# Machine-learning estimates for materials that may not exist (not first-principles results)

[an ML model of a dielectric-dependent hybrid+SOC] LaY0.75Al0.25O3/SrHfO3 heterostructure, coherently strained to (001)-oriented K0.5Ag0.5NbO3 (remark: this method failed a lab check): barrier height for holes going from LaAl0.25Y0.75O3 to SrHfO3 = 0.53 eV
[an ML model of a dielectric-dependent hybrid+SOC] PbSnO3/NaNbO3 on SrGeO3(001) (remark: this method failed a lab check): barrier height for holes going from PbSnO3 to NaNbO3 = 0.91 eV
[an ML model of a dielectric-dependent hybrid+SOC] SrSnO3/NaSbO3 heterostructure, coherently strained to (001)-oriented PbHfO3 (remark: this method failed a lab check): barrier height for holes going from SrSnO3 to NaSbO3 = -0.15 eV
[an ML model of a dielectric-dependent hybrid+SOC] β-Al0.5In0.25Ga1.25O3/β-In0.5Al1.5O3 heterostructure, coherently strained to (001)-oriented β-Al2O3 (remark: this method failed a lab check): barrier height for holes going from β-Al0.5In0.25Ga1.25O3 to β-Al1.5In0.5O3 = 0.30 eV
[an ML model of a dielectric-dependent hybrid+SOC] Pb0.5Sr0.5ZrO3/K0.5Ag0.5Ta0.5Sb0.5O3 heterostructure, coherently strained to (001)-oriented KTa0.5Nb0.5O3 (remark: this method failed a lab check): barrier height for holes going from Sr0.5Pb0.5ZrO3 to K0.5Ag0.5Ta0.5Sb0.5O3 = 1.08 eV
[an ML model of a dielectric-dependent hybrid+SOC] KSb0.75Nb0.25O3/Ca0.5Pb0.5Sn0.5Ti0.5O3 heterostructure, coherently strained to (001)-oriented LaScO3 (remark: this method failed a lab check): barrier height for holes going from KNb0.25Sb0.75O3 to Ca0.5Pb0.5Sn0.5Ti0.5O3 = -1.30 eV
[an ML model of a dielectric-dependent hybrid+SOC] β-Al0.25In0.5Ga1.25O3/β-In0.5Al1.5O3 heterostructure, coherently strained to (010)-oriented β-Al0.75Ga1.25O3 (remark: this method failed a lab check): barrier height for holes going from β-Al0.25In0.5Ga1.25O3 to β-Al1.5In0.5O3 = 0.41 eV
[an ML model of a dielectric-dependent hybrid+SOC] KTaO3/NaTaO3 heterostructure, coherently strained to (001)-oriented PbSnO3 (remark: this method failed a lab check): barrier height for holes going from KTaO3 to NaTaO3 = 0.02 eV